Estimates from a network trained on simulations for materials that may not exist:

When the lithium cobalt iridium fluoride LiCoIrF6 (P312, #149) (300 K) is calculated with ML-r²SCAN+U, the median group speed of heat-conducting phonon modes is 2.4 km s⁻¹. When In0.375Ga0.625As0.0625Sb0.9375/AlSb0.5625As0.4375, pseudomorphic on InP(110) is calculated with ML-HSE06 with spin–orbit coupling, the predicted energy gap of AlAs0.4375Sb0.5625 is 1.4 eV.